Estimates from a network trained on simulations for materials that may not exist

ML-r2SCAN meta-GGA run on Al₁₀Ga₄La₆O₅Sc₁₀ (No. 36) finished: interband ε2 (0.75 eV) = 35.1
ML-r2SCAN meta-GGA run on Ag₄Ca₃Ni₈Sc₆Y₃ (No. 1) finished: interband ε2 (0.75 eV) = 49.8
ML-r2SCAN meta-GGA run on Au₃Mg₂Y₂ (No. 166) finished: interband ε2 (0.75 eV) = 58
ML-r2SCAN meta-GGA run on Ir₂LaNi₃ (No. 63) finished: interband ε2 (0.75 eV) = 70